Predictions of a model fitted to DFT for possibly hypothetical materials:

At the ML-r²SCAN+rVV10 level, amorphous Al86Hf14 oxide (remark: a learned potential made the glass) shows a material density of 4.4 g/cm3.
According to ML-r²SCAN+rVV10, amorphous Si34Sn14Te52 (remark: a learned potential made the glass) has a material density of 4.7 g/cm3.